{"formula": "Al1 Ca1 Ge1 H1", "sg": "P6_3mc, #186", "xc": "ML-r2SCAN+SOC", "α (VB spin splitting) [eV Å]": 0.0989}
{"formula": "Rb3CaF5", "sg": "I4/mcm", "xc": "ML-r2SCAN+SOC", "α (VB spin splitting) [eV Å]": 0.0000}
{"formula": "Cu3 Lu2 S10 Y3", "sg": "P2_1/m, #11", "xc": "ML-r2SCAN+SOC", "α (VB spin splitting) [eV Å]": 0.0000}
{"formula": "Cu1 O3 Rh1 Tl1", "sg": "C2/c, #15", "xc": "ML-r2SCAN+SOC", "α (VB spin splitting) [eV Å]": 0.0000}
{"formula": "Ca4 N16 Sn1 W6 Zr3", "sg": "P-1, #2", "xc": "ML-r2SCAN+SOC", "α (VB spin splitting) [eV Å]": 0.0000}
{"formula": "CsAlF4", "sg": "P21/c", "xc": "ML-r2SCAN+SOC", "α (VB spin splitting) [eV Å]": 0.0000}
{"formula": "C6H4Cl2", "sg": "P21/c", "xc": "ML-r2SCAN+SOC", "α (VB spin splitting) [eV Å]": 0.0000}
{"formula": "C4H7OBr", "sg": "P-1, #2", "xc": "ML-r2SCAN+SOC", "α (VB spin splitting) [eV Å]": 0.0000}
{"formula": "KSi3O5F4H", "sg": "P-1", "xc": "ML-r2SCAN+SOC", "α (VB spin splitting) [eV Å]": 0.0000}
{"formula": "Ge1 Li2 Rb2 Se4", "sg": "C2/c, #15", "xc": "ML-r2SCAN+SOC", "α (VB spin splitting) [eV Å]": 0.0000}
{"formula": "Ga1 Ho1 K3 Lu1 Nb2 O11", "sg": "C2/c, #15", "xc": "ML-r2SCAN+SOC", "α (VB spin splitting) [eV Å]": 0.0000}
{"formula": "O2 Rb1 Sb3 Se5 Sr1", "sg": "P-1, #2", "xc": "ML-r2SCAN+SOC", "α (VB spin splitting) [eV Å]": 0.0000}
{"formula": "C6H6VYO3S", "sg": "P2_1/c, #14", "xc": "ML-r2SCAN+SOC", "α (VB spin splitting) [eV Å]": 0.0000}
{"formula": "Ac1 N3 W1", "sg": "P2_1/m, #11", "xc": "ML-r2SCAN+SOC", "α (VB spin splitting) [eV Å]": 0.0000}
{"formula": "Cl16 In2 Pb1 Tl2", "sg": "R-3m, #166", "xc": "ML-r2SCAN+SOC", "α (VB spin splitting) [eV Å]": 0.0000}
{"formula": "Ag1 Ce1 K1 Se3", "sg": "P-1, #2", "xc": "ML-r2SCAN+SOC", "α (VB spin splitting) [eV Å]": 0.0000}
{"formula": "Ag2Mg2US6", "sg": "C2/m", "xc": "ML-r2SCAN+SOC", "α (VB spin splitting) [eV Å]": 0.0000}
{"formula": "Cs2 Te1", "sg": "P6_3/mmc, #194", "xc": "ML-r2SCAN+SOC", "α (VB spin splitting) [eV Å]": 0.0000}
{"formula": "H9 Mn1 Na1 Rb1", "sg": "Pnma, #62", "xc": "ML-r2SCAN+SOC", "α (VB spin splitting) [eV Å]": 0.0000}
{"formula": "Cd1 K1 O3 Sc1", "sg": "Cmcm, #63", "xc": "ML-r2SCAN+SOC", "α (VB spin splitting) [eV Å]": 0.0000}
{"formula": "Cl1 F2 K1 O2", "sg": "P-6m2, #187", "xc": "ML-r2SCAN+SOC", "α (VB spin splitting) [eV Å]": 0.0059}
{"formula": "Li1 O3 Rb1 Ti1", "sg": "P6_3/mmc, #194", "xc": "ML-r2SCAN+SOC", "α (VB spin splitting) [eV Å]": 0.0000}
{"formula": "C6H12N2S2", "sg": "P2_1/c, #14", "xc": "ML-r2SCAN+SOC", "α (VB spin splitting) [eV Å]": 0.0000}
{"formula": "NaCrO3F", "sg": "P21/c", "xc": "ML-r2SCAN+SOC", "α (VB spin splitting) [eV Å]": 0.0000}
{"formula": "Co1 Si1 Ta1", "sg": "F-43m, #216", "xc": "ML-r2SCAN+SOC", "α (VB spin splitting) [eV Å]": 0.1513}
{"formula": "Cs1 H2 Rb1 S2", "sg": "I4/m, #87", "xc": "ML-r2SCAN+SOC", "α (VB spin splitting) [eV Å]": 0.0000}
{"formula": "C12H8CoN10", "sg": "C2/m, #12", "xc": "ML-r2SCAN+SOC", "α (VB spin splitting) [eV Å]": 0.0000}
{"formula": "S1 Se2 Sm2", "sg": "I4_1md, #109", "xc": "ML-r2SCAN+SOC", "α (VB spin splitting) [eV Å]": 0.1182}
{"formula": "Sr7CaRh2O12", "sg": "R32", "xc": "ML-r2SCAN+SOC", "α (VB spin splitting) [eV Å]": 0.0506}
{"formula": "F2 Nb1 Se1", "sg": "P4/nmm, #129", "xc": "ML-r2SCAN+SOC", "α (VB spin splitting) [eV Å]": 0.0000}
{"formula": "Ba2CaV2O8", "sg": "R-3m", "xc": "ML-r2SCAN+SOC", "α (VB spin splitting) [eV Å]": 0.0000}
{"formula": "K2NaYI6", "sg": "R3", "xc": "ML-r2SCAN+SOC", "α (VB spin splitting) [eV Å]": 0.0914}